Ba3Y2Si3O12 (space group Cmm2), N_{Si}, at the allowed chemical potentials that minimize its formation energy / ML-r2SCAN with HSE06 band edges (remark: further charges may be stable) / defect formation energy with E_F halfway between the VBM and CBM: 5.00 eV
KGaGeSe4 (space group I-4), V_{Se}, at the allowed chemical potentials that minimize its formation energy / ML-r2SCAN with HSE06 band edges (remark: further charges may be stable) / defect formation energy with E_F halfway between the VBM and CBM: 1.37 eV
CsCuPd3Se4 (space group P3m1), S_{i} / an ML model of the study of a defect (r2SCAN+rVV10, against HSE06's band edges) (remark: further charges may be stable) / E_form (mid-gap Fermi level, growth conditions favoring the defect): 1.28 eV
MgB7 (space group Imma), interstitial Al / an ML model of the study of a defect (r2SCAN, against HSE06's band edges) (remark: further charges may be stable) / E_form (mid-gap Fermi level, growth conditions favoring the defect): 2.70 eV
Ba3SiO5 (space group I4/mcm), interstitial H, in the growth that favours it most / ML-r2SCAN with HSE06 band edges (remark: further charges may be stable) / defect formation energy with E_F halfway between the VBM and CBM: 1.07 eV
SnSeS (space group P3m1), F on Se's site, in the growth that favours it most / ML-r2SCAN+rVV10 with HSE06 band edges (remark: further charges may be stable) / defect formation energy with E_F halfway between the VBM and CBM: 0.28 eV
ordered CdSe0.25S0.75 (space group Pmn21), O_{i} / an ML model of the study of a defect (r2SCAN, against HSE06's band edges) (remark: further charges may be stable) / E_form (mid-gap Fermi level, growth conditions favoring the defect): 1.93 eV
Mg2HgZnSe4 (space group I-42m), Zn_{Mg}, at the allowed chemical potentials that minimize its formation energy / ML-r2SCAN with HSE06 band edges (remark: further charges may be stable) / defect formation energy with E_F halfway between the VBM and CBM: -0.03 eV
Er2ZnS4 (space group Pnma), Tm on Zn's site / an ML model of the study of a defect (r2SCAN, against HSE06's band edges, with one trapped carrier's self-interaction removed) (remark: further charges may be stable) / E_form (mid-gap Fermi level, growth conditions favoring the defect): 0.48 eV
RbAsSe6S6 (space group Pm), As_{S}, at the allowed chemical potentials that minimize its formation energy / ML-r2SCAN+rVV10 with HSE06 band edges (remark: further charges may be stable) / defect formation energy with E_F halfway between the VBM and CBM: 1.09 eV
ordered Ba0.2Ca0.8O (space group I4/m), Zr_{Ca}, at the allowed chemical potentials that minimize its formation energy / ML-r2SCAN with HSE06 band edges (remark: further charges may be stable) / defect formation energy with E_F halfway between the VBM and CBM: -1.86 eV
MgGeO3 (space group C2/c), C on O's site, in the growth that favours it most / ML-r2SCAN with HSE06 band edges (remark: further charges may be stable) / defect formation energy with E_F halfway between the VBM and CBM: 4.76 eV